Machine-learning estimates, not calculations

According to estimated r²SCAN, the lithium–vacancy pair moving on the germanium sublattice in Ge (space group Fd-3m) (diamond-cubic, singly positive) has a migration barrier of 0.97 eV.

According to ML-r²SCAN, nitrogen hopping between interstitial positions in HfO2 (space group Pca2_1) (polar orthorhombic, triply positive) has a migration barrier of 0.94 eV.